These calculated values have been blurred a little, so none is exact

Q: What does approximate HSE06 give for a nearest-neighbor pair of zinc in place of one aluminum atom and gallium on the aluminum site in α-Al2O3?
A: The binding energy (Fermi level at mid-gap) is 0.28 eV.